Every entry in this file is a machine-learned estimate of what the listed functional would return, not a calculated or measured result. Some random noise has been added.

The estimated HSE06 data give the binding energy (neutral pair relative to its separate neutral parts, positive if bound) for a defect pair in germanium with substitutional Mo on the Ge site next to vanadium at an interstitial site as about 2.43 eV.
The estimated HSE06 functional places the neutral-state binding energy for Sr substituting for Zr in the first coordination shell of interstitial Al in Hf0.5Zr0.5O2 in hafnia's polar orthorhombic form, with Hf and Zr in alternate (001) planes at about 6.02 eV.
Estimated HSE06 | one La atom in place of a host Zn atom and an interstitial Cl atom side by side in ZnTe (remark: all defects neutral) | pairwise binding energy | 2.8 eV
In estimated r2SCAN, the segregation energy (negative when the best interface site is more stable than a site inside the semiconductor) associated with the Mo interstitial in the interfacial region of Au3Zn/Si(111) (remark: an idealized interface) is about -0.82 eV.
The estimated HSE06 binding energy (cost of moving the two defects far apart, all species neutral) for the nearest-neighbour pair of Ga on the Si sublattice and interstitial B in SiGe (F-43m) is about 1.14 eV.
This section concerns a defect pair in zinc-blende BAs with an interstitial Cr atom next to the Zn interstitial, whose pair binding energy (energy of the isolated neutral defects minus that of the neutral pair) in estimated HSE06 is 0.90 eV.
If you need the pairwise binding energy for As substituting for Hf immediately neighbouring a single Hf vacancy in monoclinic HfO2 (remark: all defects neutral), estimated HSE06 gives 4.23 eV.
Question: For a pair of adjacent defects in silicon comprising the Sn_Si substitutional defect and Cu substituting for Si, what is the binding energy (separated minus paired, all defects neutral) in estimated HSE06? Answer: 0.2 eV.
The predicted work of separation (relaxed, with the impurity staying on whichever surface gives the lower energy) for the Cu(001)/pseudobrookite-type Ta3N5(110) boundary decorated with 8.0 atoms/nm² of Cl (remark: this method failed its lab check), using estimated r2SCAN+rVV10, is 0.3 J/m2.
